Learned estimates of DFT results for real and hypothetical materials (not first-principles results):

Compound	Symmetry	Theory	Electrical resistivity at 300 K [μΩ cm]
orthorhombic TaV₄Al₃	Pmmm, no. 47	ML-DFT-PBEsol	74
rhombohedral Ti₃Mo₃Co₂	R-3m, no. 166	ML-DFT-r2SCAN	24
tetragonal Nd₃FeCoBi₃₉	P-4m2, no. 115	ML-DFT-r2SCAN	128
orthorhombic AgGa	Pnma, no. 62	ML-DFT-r2SCAN	12